Surrogate-model predictions for known or invented materials

Pd$_{12}$Mn$_3$Y in Cmmm / ML-DFT (r2SCAN) / bulk modulus: 153 GPa
MgHfPt6 in P4/mmm / ML-DFT (r2SCAN) / bulk modulus: 225 GPa
AlCu$_2$NiSc$_4$ in R$\bar{3}$m / ML-DFT (r2SCAN) / bulk modulus: 95 GPa
FrV4O10Cl in Cmc21 / ML-DFT (r2SCAN) / bulk modulus: 32.8 GPa
AlMgLa$_2$ in Fm$\bar{3}$m / ML-DFT (r2SCAN) / bulk modulus: 43.1 GPa
MgSi4B4 in P42/nmc / ML-DFT (r2SCAN) / bulk modulus: 140 GPa
TaPaN$_2$ in R$\bar{3}$m / ML-DFT (r2SCAN) / bulk modulus: 286 GPa
VFeGe$_2$O$_6$ in C2/c / ML-r2SCAN+U / bulk modulus: 134 GPa
Be7Ga4CuHg24Te2O32 in R-3m / ML-r2SCAN+rVV10 / bulk modulus: 84 GPa
Ag$_4$Al$_2$IF$_9$ in F$\bar{4}$3m / ML-DFT (r2SCAN) / bulk modulus: 66 GPa
Sn$_5$In$_2$Y$_4$ in P2/m / ML-DFT (r2SCAN) / bulk modulus: 63 GPa
MnCu$_3$S$_4$ in Pmn2$_1$ / ML-DFT (r2SCAN) / bulk modulus: 79 GPa
KGeF$_3$ in P1 / ML-r2SCAN+rVV10 / bulk modulus: 18.8 GPa
Rh$_2$Cu$_3$Zn$_4$Y$_9$ in P$\bar{3}$ / ML-DFT (r2SCAN) / bulk modulus: 72 GPa
CaIn4Al2 in Cmmm / ML-DFT (r2SCAN) / bulk modulus: 48.8 GPa
Ti2UC2 in C2/m / ML-DFT (r2SCAN) / bulk modulus: 161 GPa